Estimated by a model fitted to DFT

| Crystal | Method | Remark | Work of separation [J/m²] |
|---|---|---|---|
| Ca2SiO4(110) grown on CaNb2O4(011) | ML-r2SCAN+rVV10 | - | 1.32 |
| Tl(10-11) grown on RbAlF4(100) | ML-r2SCAN+rVV10 | this method failed a lab check: work of separation | 0.3 |
| LaCd(100) grown on La4Ti3O12(0001) | ML-r2SCAN+rVV10 | this method failed a lab check: work of separation | 1.56 |
| ScSe(100) grown on CoSn2(110) | ML-r2SCAN+rVV10 | - | 1.21 |
| BaNbO3(110) grown on HfGeTe4(010) | ML-r2SCAN+rVV10 | this method failed a lab check: work of separation | 1.32 |
| Mo2C(101) grown on NdZn(111) | ML-r2SCAN+rVV10 | - | 3.44 |
| Bi2Se3(0001) grown on RbHoO2(0001) | ML-r2SCAN+rVV10 | - | 0.34 |
| Ta2Si(101) grown on TaN(10-10) [P-6m2] | ML-r2SCAN+rVV10 | - | 3.44 |
| Pm-3m YbIn(111) on Pm-3m LaZn(111) | ML-r2SCAN+rVV10 | - | 2.52 |
| 4H SiC(10-10) grown on Ba2HfS4(001) | ML-r2SCAN+rVV10 | - | 1.13 |
| TaAs(001) grown on YMg(100) | ML-r2SCAN+rVV10 | - | 3.32 |
| NiMnSb(110) grown on Mg2Sn(111) | ML-r2SCAN+rVV10 | this method failed a lab check: work of separation | 1.2 |
| Fm-3m Ag(111) on P6/mmm YCu5(0001) | ML-r2SCAN+rVV10 | - | 2.85 |
| Pm-3m SrMg(111) on I4/mmm In(101) | ML-r2SCAN+rVV10 | - | 1.59 |
| Na(110) grown on ZnAl2S4(110) | ML-r2SCAN+rVV10 | this method failed a lab check: work of separation | 0.85 |
| TbTe(100) grown on Nb3S4(10-10) | ML-r2SCAN+rVV10 | - | 1.22 |
| YMg(110) grown on Y6WO12(10-11) | ML-r2SCAN+rVV10 | this method failed a lab check: work of separation | 2.11 |
| C2/m TiO(20-1) on Fm-3m Ar(110) | ML-r2SCAN+rVV10 | this method failed a lab check: work of separation | 0.19 |
| Ce(111) on NbSi2(0001) (C40 structure) | ML-r2SCAN+rVV10 | this method has passed no lab check, and failed one on pairs that react | 3.1 |
| R-3m PtCoO2(01-12) on Fd-3m Fe3O4(100) | ML-r2SCAN+rVV10 | - | 2.42 |
| I41/amd Mo2N(001) on P42/mnm GeO2(110) | ML-r2SCAN+rVV10 | this method failed a lab check: work of separation | 2.11 |
| FeCo(110) grown on PtGe2(010) | ML-r2SCAN+rVV10 | - | 2.89 |
| Mo(100) grown on TaO2(110) | ML-r2SCAN+rVV10 | - | 2.57 |
| Co2MnSi(111) grown on ZrRu(111) | ML-r2SCAN+rVV10 | - | 4.39 |